Estimated by a model fitted to DFT

ML-predicted r2SCAN+rVV10 predicts that Ir (001) deposited on LaGaO3 (100) (orthorhombic perovskite structure) (remark: this method failed a lab check: a work of adhesion's change between two substrates) has a work of interfacial separation per unit area of 1.99 J m-2. ML-predicted r2SCAN+rVV10 gives the trigonal V6C5 (0001)/cubic CdSe (110) interface (remark: this method failed a lab check: work of separation) an interface separation energy of 1.48 J m-2. ML-predicted r2SCAN+rVV10 gives the hexagonal MgB2 (10-11)/monoclinic Ga4GeO8 (001) interface (remark: this method failed a lab check: work of separation) an interface separation energy of 2.36 J m-2. ML-predicted r2SCAN+rVV10 gives Ag (111) deposited on MoB2 (10−14) (rhombohedral MoB2 structure) (remark: this method has passed no lab check, and failed one on pairs that react) a work of interfacial separation per unit area of 2.29 J m-2. ML-predicted r2SCAN+rVV10 gives the cubic Pd3Sn (110)/cubic SrTiO3 (100) interface (remark: this method failed a lab check: work of separation) an interface separation energy of 1.48 J m-2. ML-predicted r2SCAN+rVV10 predicts that the cubic TiRu (110)/orthorhombic Ca2Ge (001) interface (remark: this method failed a lab check: work of separation) has an interface separation energy of 2.04 J m-2. ML-predicted r2SCAN+rVV10 gives Ibam V6Si5(011) on P4/mbm Nb3B2(100) an interface separation energy of 4.17 J m-2. ML-predicted r2SCAN+rVV10 predicts that the body-centered cubic Na (110)/trigonal TiTe2 (0001) interface has an interface separation energy of 1.06 J m-2. ML-predicted r2SCAN+rVV10 predicts that the cubic HoTl (110)/rhombohedral RbSmS2 (10-14) interface (remark: this method failed a lab check: work of separation) has an interface separation energy of 1.1 J m-2. ML-predicted r2SCAN+rVV10 predicts that the rhombohedral Sb (0001)/rhombohedral Ti5Al2C3 (0001) interface has an interface separation energy of 2.14 J m-2. ML-predicted r2SCAN+rVV10 gives the CsCl-type YAg (111)/hexagonal MoTe2 (0001) interface (remark: this method failed a lab check: work of separation) an interface separation energy of 1.11 J m-2. ML-predicted r2SCAN+rVV10 gives the rhombohedral Sr2NBr (0001)/monoclinic BiO2 (111) interface an interface separation energy of 0.8 J m-2.